Estimates from a network trained on simulations for possibly hypothetical materials:

Task: estimate the ML-r²SCAN result for La3Zn2Ge4 in C2/m.
Answer: modulus of rigidity 52 GPa

Q: What does ML-HSE06 give for the point defect F_Se in magnesium selenide in Fm-3m, cubic (remark: further charges may be stable)?
A: The ε(+/0) − E_v is 2.63 eV.

Q: What does ML-r²SCAN on a learned potential's paths give for Zn vacancy hopping in Zn4InGaO7 in P6_3/mmc, hexagonal (ion charge: 2, path: the easiest)?
A: The barrier height for migration is 1.20 eV.

Task: estimate the ML-r²SCAN result for W3Y deposited on ZrO2 (remark: a learned potential made the glass).
Answer: ideal work of separation with unrelaxed surfaces 3.64 J m⁻²